None of the values below was calculated or measured; each is a machine-learned estimate of what the named method would yield. Some random noise has been added.

[ML-estimated r2SCAN+rVV10] The relaxed work of separation for the Mo(110)/ZrO2(210) (polar orthorhombic hafnia structure) stack with an amount of B equivalent to 1/3 ML between the layers (remark: this method failed a lab check: a work of adhesion's change between two substrates) is 1.94 J/m².
Here the best-site segregation energy for Te on a host lattice site at the junction of BeAu and Si(001) (remark: an idealized interface) is given by ML-estimated DFT-r2SCAN as -1.5 eV.
The value we adopt for the ML-estimated DFT-r2SCAN segregation energy per atom (most stable interface position minus a position inside the semiconductor) of an interface between NiSi2 (fluorite type) and SiGe(110) containing substitutional B on the Si site (remark: an idealized interface) is about -0.7 eV.
[ML-estimated DFT-HSE06] The total binding energy for the vacancy-centred SeGe3V cluster in diamond cubic elemental silicon (remark: all defects neutral) is 4.2 eV.
The film-substrate work of separation (including relaxation, with the impurity remaining on the surface where it is more stable) for TiN(001)/ThO2(110) (fluorite type) with 0.16 ML of P between film and substrate (remark: this method failed a lab check: a work of adhesion's change between two substrates), according to ML-estimated r2SCAN+rVV10, is about 0.8 J/m².
